Surrogate-model predictions

{"compound": "monoclinic HfO2", "system": "phosphorus substituting for oxygen next to tantalum replacing a hafnium atom", "method": "ML-predicted HSE06", "energy lowering upon pairing, P_O(+7) + Ta_Hf(+1) → P_O–Ta_Hf(+8) [eV]": -1.36}
{"compound": "4H-SiC", "system": "V_Si-Ni_i pair", "method": "surrogate HSE06", "binding energy (attraction positive) for v_Si(-3) + Ni_i(0) → v_Si–Ni_i(-3) [eV]": 2.78}